Estimated by a model fitted to DFT

[ML-r²SCAN+rVV10] Fm-3m PrH2(110) on R-3m KNdTe2(10-14) (remark: this method failed a lab check: work of separation): work of separation = 0.73 J/m²
[ML-r²SCAN+rVV10] Cmcm CrB(010) on C2/c MgGeO3(110) (remark: this method failed a lab check: work of separation): work of separation = 1.53 J/m²
[ML-r²SCAN+rVV10] bcc Ta (110) on an orthorhombic Sr₂Sn (001) substrate (remark: this method failed a lab check: work of separation): work of separation = 1.75 J/m²
[ML-r²SCAN+rVV10] hexagonal Hf₃Al₃C₅ (0001) on a cubic GaAs (100) substrate (remark: this method failed a lab check: work of separation): work of separation = 2.22 J/m²
[ML-r²SCAN+rVV10] fcc Co (111) on an orthorhombic RuGa₂ (001) substrate (remark: this method failed a lab check: work of separation): work of separation = 3.68 J/m²
[ML-r²SCAN+rVV10] η′-Cu₆Sn₅ (100) on an orthorhombic BaZnF₄ (010) substrate (remark: this method failed a lab check: work of separation): work of separation = 0.38 J/m²
[ML-r²SCAN+rVV10] CuAu (101)/Si-terminated Mo₅Si₃ (110) (remark: this method has passed no lab check, and failed one on pairs that react): work of separation = 2.55 J/m²
[ML-r²SCAN+rVV10] I4/mcm Ta2Si(101) on Fm-3m Ir(110): work of separation = 6.1 J/m²